Neural-network predictions for real and hypothetical materials.

Calculations on a Rh substitutional on Hf in calcium hafnium oxide Ca2HfO4 (No. 55) with an ML model of the study of a defect (r²SCAN, against HSE06's band edges) (remark: further charges may be stable) yield a defect formation energy E_f (EF at midgap, most favorable chemical potentials) of 0.47 eV.

Calculations on interstitial H in magnesium zinc tin telluride MgZn2SnTe4 (No. 28) with an ML model of the study of a defect (r²SCAN+rVV10, against HSE06's band edges) (remark: further charges may be stable) yield a defect formation energy E_f (EF at midgap, most favorable chemical potentials) of 1.23 eV.